# Machine-learning estimates (not simulated directly)

We ran ML-r2SCAN+rVV10 on BaPb2S3 (space group Immm) and found that its electron effective mass is 0.32 electron masses.
When W$_{89}$Al$_{11}$ glass is calculated with ML-DFT-r2SCAN (remark: a learned potential made the glass; the modulus is about 15% above a fully relaxed glass's), the Young's modulus is 224 GPa.
We ran ML-r2SCAN+rVV10 on Sn(100) on HfN(110) (rock salt structure) (remark: this method failed a lab check) and found that its work of separation is 2.23 J/m².
We ran ML-DFT-r2SCAN on a neutral N monovacancy in Sc$_2$AlN$_3$ (space group Pnma, No. 62) (N-rich) and found that its formation energy is 3.31 eV.